Surrogate-model predictions for possibly hypothetical materials (not first-principles results)

Calculations on monolayer SnSe on Pd(100) with ML-r2SCAN+rVV10 yield an unrelaxed work of adhesion of 2.52 J/m^2.

Calculations on AuPb2/SiGe(110) with ML-r2SCAN with HSE06 band edges (remark: this method failed a lab check) yield an n-type SBH of 0.84 eV.

With ML-r²SCAN, we obtain for Na3Pd4H9 [R-3m, #166] a plasma energy of 4.67 eV.

Calculations on substitutional Sr on the Ag site in silver selenogallate [I-42d, #122] with ML-HSE06 (remark: further charges may be stable) yield a (0/+) thermodynamic transition level above the valence band edge of 1.41 eV.

Calculations on the β-Al1.25In0.5Ga0.25O3–β-Al0.25In0.25Ga1.5O3 heterointerface, pseudomorphic on β-Ga2O3(−201) with an ML model of a dielectric-dependent hybrid + SOC (remark: this method failed a lab check) yield a CBM of β-Al0.25In0.25Ga1.5O3 relative to β-Al1.25In0.5Ga0.25O3 of -0.51 eV.

Calculations on BiGeO3 [R3] with ML-r2SCAN+rVV10 yield a rigidity modulus of 24.0 GPa.

Calculations on Ce2Si [P-62m] with ML-r²SCAN yield an enthalpy of formation of -0.51 eV/atom.

With ML-r2SCAN+rVV10, we obtain for a (100)-oriented Na3TaPo2Te4Se surface [P-43m, #215] a surface energy γ of 0.25 J/m^2.

Calculations on the a-ZrO2/Mo3Ta interface, interfacial oxygen 2 nm⁻² with ML-r²SCAN (remark: a learned potential made the glass; this method failed a lab check) yield a gate electrode EWF of 4.01 eV.

Calculations on a (001)-oriented Th5P2 surface [C2/c, #15] with ML-r²SCAN yield a vacuum work function of 3.11 eV.

Calculations on Cs2KAlAs2 [Ibam, #72] with ML-r2SCAN+rVV10 yield a predicted energy gap of 1.32 eV.

Calculations on HfRh6Cu2 [C2/m] with ML-r²SCAN yield a plasma energy of 3.53 eV.

Calculations on the 1L GaSe/NbS2 interface with ML-r2SCAN+rVV10 yield an unrelaxed work of adhesion of 0.27 J/m^2.

Calculations on Hg0.4375Cd0.1875Mg0.375Te/Hg0.5625Mg0.4375Te on CdTe(110) with ML-HSE06 + SOC (remark: this method failed a lab check) yield a VBM of Hg0.4375Cd0.1875Mg0.375Te relative to Hg0.5625Mg0.4375Te of -0.02 eV.

With ML-r2SCAN+rVV10, we obtain for Au3TaTe4 [P-43m] an effective hole mass of 0.43 m0.

With ML-HSE06 + SOC, we obtain for the In0.625Al0.375As0.5625P0.4375–AlP heterointerface, pseudomorphic on GaAs0.75P0.25(001) (remark: this method failed a lab check) a VBM of In0.625Al0.375As0.5625P0.4375 relative to AlP of 0.78 eV.

With ML-r²SCAN, we obtain for largely disordered Tl3Mg on amorphous Al2O3 (remark: a learned potential made the glass; this method failed a lab check) a gate electrode EWF of 3.62 eV.

Calculations on Ba4Sr3S2O13 [P212121, #19] with ML-r2SCANh yield a static k value of 15.3.

With ML-HSE06, we obtain for Li5TaO5 [C2/c] a predicted energy gap of 5.64 eV.

Calculations on largely disordered CrHf on amorphous HfO2 with ML-r²SCAN (remark: a learned potential made the glass; this method failed a lab check) yield a gate electrode EWF of 3.56 eV.

With ML-r2SCAN+U, we obtain for Cu3Cr2Te8 [P-1, #2] an enthalpy of formation of -0.17 eV/atom.

With ML-r²SCAN, we obtain for the a-HfSiO4/crystalline WN interface (remark: a learned potential made the glass; this method failed a lab check) a gate electrode EWF of 4.51 eV.

Calculations on the InAs0.0625P0.9375–In0.75Al0.25As0.5P0.5 heterointerface, pseudomorphic on In0.375Al0.625As(001) with ML-HSE06 + SOC (remark: this method failed a lab check) yield a VBM of InAs0.0625P0.9375 relative to In0.75Al0.25As0.5P0.5 of -0.07 eV.

Calculations on InAs/GaAs0.8125Sb0.1875 on InAs(001) with ML-HSE06 + SOC (remark: this method failed a lab check) yield a VBM of InAs relative to GaAs0.8125Sb0.1875 of -0.41 eV.